Estimates, from a fitted model

# ML-estimated mean atomic volume [Å³]; ML-estimated characteristic Debye temperature [K]; ML-estimated bulk modulus K [GPa]
C₂Pt₂Sc: 12.91 277 199
Fe3Sn2Se2: 18.00 237 64
P₃V₄: 13.35 554 152
Al₀.₄Cd₀.₉Sb₀.₁Te₀.₆: 28.6 172 39.8
Ca₃Sb₄: 30.0 239 40.8
Ba₂OS₆Si₂Zn: 23.9 279 48.6
CCs₆O₁₁Ti₃: 20.0 226 39.3
F₄H₉Mo₃N₃O₄ [P2₁/c, #14]: 10.39 344 20.9